Surrogate-model predictions

Within ML-DFT (r2SCAN), Na5Y3Mo4As2O22 [I41/a] is found to have an electron DOS mass m_de of 6 m_0.

Within ML-r2SCAN+rVV10, pavonite (Bi3AgS5) is found to have an electron DOS mass m_de of 0.5 m_0.

Ag6CoCl8 [Fm-3m] was studied in ML-r2SCAN+U, where its electron DOS mass m_de equals 1.9 m_0.

Ag4BiF7 [C2/m] was studied in ML-r2SCAN+rVV10, where its electron DOS mass m_de equals 1.1 m_0.

LiVO3 [C2/c] was studied in ML-DFT (r2SCAN), where its electron DOS mass m_de equals 13 m_0.

Cd2CrNbO6 [Fm-3m] was studied in ML-r2SCAN+U, where its electron DOS mass m_de equals 0.7 m_0.

Within ML-DFT (r2SCAN), Hf2Ir2BiSb [Pm] is found to have an electron DOS mass m_de of 0.10 m_0.

CaPd3F9 [Cc] was studied in ML-DFT (r2SCAN), where its electron DOS mass m_de equals 10 m_0.

Ge4(BO3)2(SO4) [P21/c] was studied in ML-DFT (r2SCAN), where its electron DOS mass m_de equals 1.6 m_0.

Ca3OTe2 [Pnma] was studied in ML-r2SCAN+rVV10, where its electron DOS mass m_de equals 0.7 m_0.

AgBrF6 [P21] was studied in ML-r2SCAN+rVV10, where its electron DOS mass m_de equals 6 m_0.

Within ML-DFT (r2SCAN), Ni2PdF5 [Immm] is found to have an electron DOS mass m_de of 6 m_0.

Within ML-r2SCAN+U, Fr3CeBr6 [C2] is found to have an electron DOS mass m_de of 17 m_0.

ordered RbMg0.75Zn0.25AgO2 [P321] was studied in ML-DFT (r2SCAN), where its electron DOS mass m_de equals 0.7 m_0.

Within ML-DFT (r2SCAN), Rb2SrSn4Te5Se5 [C2/m] is found to have an electron DOS mass m_de of 0.7 m_0.

Within ML-DFT (r2SCAN), WO(TiO4) [P21/c] is found to have an electron DOS mass m_de of 1.6 m_0.

C26Cl31YO3 [P1] was studied in ML-r2SCAN+rVV10, where its electron DOS mass m_de equals 6 m_0.

Cs3Gd2AcS6 [C2/m] was studied in ML-r2SCAN+rVV10, where its electron DOS mass m_de equals 1.0 m_0.

Rb3Li2ScSe3O12 [P63] was studied in ML-DFT (r2SCAN), where its electron DOS mass m_de equals 1.1 m_0.

N13H22O [P21] was studied in ML-r2SCAN+rVV10, where its electron DOS mass m_de equals 7 m_0.

Na3GdSn3Br2Cl10 [Pmm2] was studied in ML-r2SCAN+rVV10, where its electron DOS mass m_de equals 4 m_0.

Within ML-DFT (r2SCAN), SrInF5 [P21/c] is found to have an electron DOS mass m_de of 0.6 m_0.

Within ML-r2SCAN+rVV10, BiF3 [R-3] is found to have an electron DOS mass m_de of 4 m_0.

RaCdO2 [I4/mcm] was studied in ML-DFT (r2SCAN), where its electron DOS mass m_de equals 0.3 m_0.

HoGaSe3 [C2/m] was studied in ML-r2SCAN+rVV10, where its electron DOS mass m_de equals 0.6 m_0.

Within ML-DFT (r2SCAN), CeCrS3 [Pnma] is found to have an electron DOS mass m_de of 1.1 m_0.

Within ML-DFT (r2SCAN), AlF3 [Pm-3m] is found to have an electron DOS mass m_de of 0.6 m_0.

Within ML-DFT (r2SCAN), Ca2ZnP2 [Cmc21] is found to have an electron DOS mass m_de of 0.6 m_0.

Within ML-r2SCAN+rVV10, Cs2MgSnTe4 [I-42m] is found to have an electron DOS mass m_de of 0.5 m_0.

Within ML-r2SCAN+rVV10, Na2YIn2GaI12 [C2/m] is found to have an electron DOS mass m_de of 1.6 m_0.

CsRbOs2Cl8O2 [C2/m] was studied in ML-r2SCAN+rVV10, where its electron DOS mass m_de equals 11 m_0.

Ba2ZnSi2O7 [P-421m] was studied in ML-DFT (r2SCAN), where its electron DOS mass m_de equals 0.4 m_0.